Estimates, from a fitted model

Columns: ML-estimated volume per atom [Å³ per atom]; ML-estimated characteristic Debye temperature [kelvins]
AgMn6O3NH6Se: 11.56 360
Sc₃PBi: 21.2 300
CaKNaGe₄O₁₁: 14.32 400
W₃Ca₂Cs₂O₁₂: 18.12 240
GaPtPr: 20.8 200
Sb₂Se₂O: 23.5 200
BaCu0.4In1.6As2: 27.3 220
Cu₈In₂Pr₂La: 18.13 250
Sr₄B₂N₄O: 16.13 330
NaInPt₂O₆: 11.43 370
Ba₅Sb₃: 42.1 160
Ga2H6Hg3P3O9: 13.04 240
LiH₃Cd₂Te₂O₈: 12.65 270
Na₂TiGe₀.₈Si₀.₂O₅: 12.81 510
Ni₄KB: 13.39 360
La₂Ta₃K₃O₁₂: 14.96 370
HPS: 19.23 210
PrGe₅Rh: 19.43 280
SrH2AgSO3Cl: 14.36 260
Ni₃Fe₂Si₃O₁₂: 9.92 650
PtCa₄Sb₁₂: 27.8 220
La₂C₂N₄S: 16.04 330
PdMnRbF₅: 15.72 280
ZnCr₆Si₂Pb₁₀O₃₂Br₂: 15.69 240
CeTlS₂: 27.8 200
Ho4Si2Se3O7: 15.03 350
Fe(AsO3)2: 10.10 540
BaH₉C₂Cl₂O₄: 11.57 270
CaTaNO₁.₈S₀.₂: 12.92 470
Sn₃NiEu: 23.6 220
Na₄Li₂Fe₂Se₅ (space group C2/m, no. 12): 22.0 230
Cu₂Sc₂Sr₃Sb₂O₅: 17.18 310